Machine-learning estimates, not calculations

ThRh3 (111) [Pm-3m] on a BaZnO2 (0001) [P3_121] substrate was studied in surrogate r2SCAN+rVV10 (remark: this method failed a lab check: work of separation), where its interface separation energy equals 2.09 J/m^2. InP (100) [F-43m] on a FeS2 (100) [Pa-3] substrate was studied in surrogate r2SCAN+rVV10, where its interface separation energy equals 1.03 J/m^2. ZrGe2 (010) [Cmcm] on a Rh (111) [Fm-3m] substrate was studied in surrogate r2SCAN+rVV10, where its interface separation energy equals 4.1 J/m^2. Within surrogate r2SCAN+rVV10, Pm-3m KHgF3(110) on Pnma SrTa2O6(100) is found to have an interface separation energy of 1.02 J/m^2. TaIr3 (100) [Pm-3m] on a HoTl (100) [Pm-3m] substrate was studied in surrogate r2SCAN+rVV10, where its interface separation energy equals 4.79 J/m^2. Ca4As2O (001) [I4/mmm] on a Ca4Sb2O (001) [I4/mmm] substrate was studied in surrogate r2SCAN+rVV10, where its interface separation energy equals 1.26 J/m^2. Within surrogate r2SCAN+rVV10, I4/mmm In(001) on P63/mmc MoSe2(0001) (remark: this method failed a lab check: work of separation) is found to have an interface separation energy of 0.41 J/m^2. Within surrogate r2SCAN+rVV10, P4/mbm Nb3Si2(100) on Pnma TiSi(001) is found to have an interface separation energy of 5.21 J/m^2.